Estimates, from a fitted model

For each compound: ML-estimated volume per atom [Å³]; ML-estimated formation enthalpy [eV per atom]; ML-estimated bulk modulus [GPa]; ML-estimated highest optical phonon frequency [THz]; ML-estimated melting point T_m [kelvins]
YMg3H2 | 16.9, -0.30, 52, 24, 1000
Ca4Sc6O13 (I-43m) | 12.6, -3.70, 150, 21, 2300
EuSrPO | 22, -2.30, 60, 12, 1800
RuPH4CdC6O5 | 12.6, -0.68, 22, 96, 720
Yb3Te2F4 | 19.0, -3.22, 70, 9.5, 1600
MnNb2Sr5O11 | 13.8, -3.11, 130, 23, 2000
K2Tl4Zn2O9 | 15.1, -1.17, 90, 18, 1200
Tl4Ge8N2O21 | 15.2, -1.40, 50, 33, 950
Li2Eu1.45Ta2.1Nb0.9O10 | 12.0, -3.08, 130, 26, 1700
TmBi0.98In0.02 | 30, -0.96, 61, 3.9, 2100
Mg0.2Ni0.2Fe0.03Co0.17Cu0.2Zn0.2O | 10.1, -1.64, 150, 19, 1600
Sm0.995Eu0.005SBr (P4/nmm, tetragonal) | 28, -2.32, 36, 8.6, 1400
CuCd3O4 | 12.5, -1.15, 140, 14, 1400
ordered Na0.5Rb0.5F2 | 16.0, -1.96, 23, 17, 550
CoBrO | 17.7, -0.91, 32, 19, 1000
CrH2I3O5F9 | 14.0, -1.47, 22, 43, 510
Li2ZnAs2H2O6 | 12.3, -1.62, 36, 49, 770
Sr4Si20S3 | 21, -0.44, 72, 15, 1400
C2CoH4ILiO6 | 12.3, -1.21, 26, 95, 660
Ce3P5O12 | 15.2, -2.80, 57, 31, 1300
CsPrZnS3 | 28, -1.77, 30, 10, 1500
Cd4RuS6 | 22, -0.60, 65, 11, 1300
BaTlSbS3 (P21/c, monoclinic) | 29, -1.05, 25, 9.5, 1000
Ce6MnBrN3O6 | 16.0, -2.96, 110, 20, 2100